Estimates, from a fitted model

Columns: ML-estimated electronic dielectric constant; ML-estimated forbidden gap [eV]; ML-estimated highest phonon frequency [cm⁻¹]; ML-estimated Debye temperature Θ_D [K]
Mg0.0207Sr0.0353Hf0.056Al0.888N is 4.35, 5.14, 856, 780
ErFe4O8 is 5.5, 1.83, 731, 512
Ca2Cr0.53Fe0.47PO6 is 3.33, 2.48, 1089, 532
PH2.94Rb0.06O4 is 2.25, 7.78, 3032, 369
Sc6TiZn3S14 is 6.5, 1.64, 405, 370
Sm3SeO7 is 3.84, 3.98, 791, 387
K2Sr7H12 is 3.79, 3.55, 833, 305
Ba1.9Sr0.1ZrO4 is 4.15, 4.60, 606, 407